Estimates, from a fitted model

compound | ML-estimated band gap [eV]
GaCu₇Se₅I 1.45
Sr₃AsP 1.35
Ga1.94Sb0.06Te0.3 0.91
bismuth calcium selenide (Bi₁.₉₅Ca₀.₀₅Se₃) 0.41
magnesium lanthanum platinum oxide (MgLa₂PtO₆) 2.42
Sr₀.₉₉₉Cd₀.₀₀₁ClI 5.84
MgSnO₄·H₂O 4.24
Sb₂Se₁.₃S₁.₇ 1.41